Surrogate-model predictions

AlN (aluminum nitride), silicon–magnesium defect pair (Si_N–Mg_Al)
functional: surrogate HSE06
remark: shallow levels aren't counted
(+4/+3) charge transition level above the VBM: 0.93 eV

corundum (aluminium oxide), beryllium–barium defect pair (Be_i–Ba_Al)
functional: surrogate HSE06
complex binding energy ((Ba_Al–Be_i)^{•••} from Ba_Al^{•} + Be_i^{••}, positive means attraction): -0.02 eV

HfO2 (space group Pca21), N on O's site next to interstitial Cu
functional: ML-estimated HSE06
remark: shallow levels aren't counted
(−3/−4) charge transition level above the VBM: 6.04 eV

Si (silicon), copper–chromium defect pair (Cu_i–Cr_i)
functional: ML-estimated HSE06
complex binding energy ((Cr_i–Cu_i)^{••} from Cr_i^{•} + Cu_i^{•}, positive means attraction): -0.09 eV

GaAs (gallium(III) arsenide), Va_As-mediated P_As diffusion, -3 charge state
functional: ML-estimated HSE06
migration barrier: 2.57 eV

C (space group Fd-3m), Al on C's site next to Zr on C's site
functional: ML-predicted HSE06
complex binding energy ((Al_C–Zr_C)′ from Al_C′ + Zr_C^{×}, positive means attraction): -1.45 eV

C-type scandium(III) oxide, boron–aluminum defect pair (B_Sc–Al_Sc)
functional: surrogate HSE06
remark: shallow levels aren't counted
(0/−2) charge transition level above the VBM: 5.29 eV

WC-type tantalum mononitride (space group P-6m2), Va_N-mediated Co_N diffusion
functional: estimated r2SCAN
migration barrier: 4.86 eV

tetragonal HfSiO4 (hafnium orthosilicate) (space group I4_1/amd), zinc–fluorine defect pair (Zn_Si–F_O)
functional: ML-estimated HSE06
remark: shallow levels aren't counted
(0/−1) charge transition level below the CBM: 5.98 eV

3C-SiC (space group F-43m), P on Si's site next to Te on Si's site
functional: ML-predicted HSE06
complex binding energy ((P_Si–Te_Si)^{•} from P_Si^{•} + Te_Si^{••} + 2 e⁻, positive means attraction): -0.28 eV

monoclinic zirconium oxide (space group P2_1/c), yttrium–indium defect pair (Y_Zr–In_Zr)
functional: surrogate HSE06
complex binding energy (n-type limit, EF = Ec, positive means attraction): -0.12 eV

monoclinic ordered Hf0.5Zr0.5O2 (space group Pc), potassium–boron defect pair (K_Zr–B_Hf), ordered alloy
functional: ML-estimated HSE06
complex binding energy ((B_Hf–K_Zr)^{×} from B_Hf^{×} + K_Zr^{×}, positive means attraction): 2.28 eV

A-type lanthanum(III) oxide, silicon–nitrogen defect pair (Si_La–N_O)
functional: estimated HSE06
complex binding energy ((N_O–Si_La)^{••••••••} from N_O^{•••••••} + Si_La^{•}, positive means attraction): 0.95 eV

GaSb (gallium antimonide), nickel–niobium defect pair (Ni_Ga–Nb_Ga)
functional: ML-HSE06
complex binding energy ((Nb_Ga–Ni_Ga)^{×} from Nb_Ga^{×} + Ni_Ga′ + h⁺, positive means attraction): 0.02 eV

alpha-quartz germanium oxide, zinc–chlorine defect pair (Zn_Ge–Cl_O)
functional: ML-HSE06
remark: shallow levels aren't counted
(+1/0) charge transition level above the VBM: 1.37 eV

TiO2 (space group I41/amd), As migration by the interstitial mechanism, anatase, charge +3
functional: estimated r2SCAN
migration barrier: 1.4 eV